Machine-learning estimates, not calculations

formula	theory	remark	interfacial work of separation [J m⁻²]
V (110) on a CuMnAs (100) substrate	ML-predicted r2SCAN+rVV10	-	3.81
P-3m1 Ta2C(10-10) on Fm-3m Ag(110)	ML-predicted r2SCAN+rVV10	-	3.06
Pm-3m ScF3(110) on R-3m SrCN2(01-12)	ML-predicted r2SCAN+rVV10	-	1.27
Pd2B (101) on a ZnGeP2 (100) substrate	ML-predicted r2SCAN+rVV10	this method failed a lab check: work of separation	2.13
NdS (100) on a SiGe (110) substrate	ML-predicted r2SCAN+rVV10	this method failed a lab check: work of separation	1.42
P63/mmc WSe2(0001) on Pmc21 InGaN2(010) [wurtzite (10-10)]	ML-predicted r2SCAN+rVV10	-	0.67
RuAl (100) on a Ba2ZrS4 (001) substrate	ML-predicted r2SCAN+rVV10	this method failed a lab check: work of separation	1.86
Fm-3m CoSi2(110) on I4/m Hf5Te4(100)	ML-predicted r2SCAN+rVV10	-	1.56
P4/mmm TiAl(001) on Fm-3m BaO(100)	ML-predicted r2SCAN+rVV10	this method failed a lab check: work of separation	1.79
body-centered cubic W (110) on a CuBr (111)A substrate	ML-predicted r2SCAN+rVV10	this method failed a lab check: work of separation	1.72
CaAg (010) on a Zr2Ni (101) substrate	ML-predicted r2SCAN+rVV10	-	1.77
F-43m InP(100) on Fm-3m PbSe(110)	ML-predicted r2SCAN+rVV10	-	0.83
P42/mnm SnO2(101) on R-3m KLaTe2(01-12)	ML-predicted r2SCAN+rVV10	-	1.37
HoHg (111) on a CaF2 (111) substrate	ML-predicted r2SCAN+rVV10	this method failed a lab check: work of separation	0.77
YB4 (001) on a NdTe (100) substrate	ML-predicted r2SCAN+rVV10	-	2.09
YNi2 (100) on a V3Sb (100) substrate	ML-predicted r2SCAN+rVV10	-	3.93